amorphous Si72Al22Y6 oxide | ML-r2SCAN (remark: a learned potential made the glass) | estimated band gap including tail states: 4.79 eV
amorphous Al58Ti15La14Si13 oxide | ML-r2SCAN (remark: a learned potential made the glass) | estimated band gap including tail states: 3.37 eV
amorphous Te0.86S0.07Ge0.07 | ML-HSE06 (remark: a learned potential made the glass) | estimated energy gap excluding band tails: 1.20 eV
amorphous Se51Al28La21 oxide | ML-HSE06 (remark: a learned potential made the glass) | estimated band gap including tail states: 4.79 eV
amorphous Y59Si34La7 oxynitride with 17% N | ML-HSE06 (remark: a learned potential made the glass) | estimated band gap including tail states: 4.41 eV
amorphous Ge26Ga14Se51Te9 | ML-HSE06 (remark: a learned potential made the glass) | estimated energy gap excluding band tails: 2.00 eV
amorphous Si0.44Sc0.41Mg0.15O1.65 | ML-HSE06 (remark: a learned potential made the glass) | estimated band gap including tail states: 5.53 eV
amorphous Se0.43Ge0.28Sb0.2As0.09 | ML-r2SCAN+D3 (remark: a learned potential made the glass) | estimated energy gap excluding band tails: 1.27 eV
amorphous Si59Sc26Mg15 oxide | ML-HSE06 (remark: a learned potential made the glass) | estimated band gap including tail states: 5.60 eV
amorphous Al0.54Si0.39Ti0.07O1.73 | ML-HSE06 (remark: a learned potential made the glass) | estimated band gap including tail states: 4.58 eV
amorphous Sb60Sr40 oxynitride with 29% N | ML-HSE06 (remark: a learned potential made the glass) | estimated band gap including tail states: 2.93 eV
amorphous silicon strontium scandium oxynitride (Sr/(Si+Sr+Sc) = 0.43, Sc/(Si+Sr+Sc) = 0.09, N/(N+O) = 0.3) | ML-r2SCAN (remark: a learned potential made the glass) | estimated band gap including tail states: 3.01 eV
amorphous Se0.5As0.38S0.08Si0.04 | ML-r2SCAN+D3 (remark: a learned potential made the glass) | estimated energy gap excluding band tails: 1.79 eV
amorphous Al0.41Ga0.4Sc0.19O1.5 | ML-HSE06 (remark: a learned potential made the glass) | estimated band gap including tail states: 4.78 eV
amorphous Se0.66Ga0.24Si0.1 | ML-r2SCAN+D3 (remark: a learned potential made the glass) | estimated energy gap excluding band tails: 1.85 eV
amorphous Si0.48Ti0.42Y0.06Ta0.04O1.99 | ML-r2SCAN (remark: a learned potential made the glass) | estimated band gap including tail states: 3.20 eV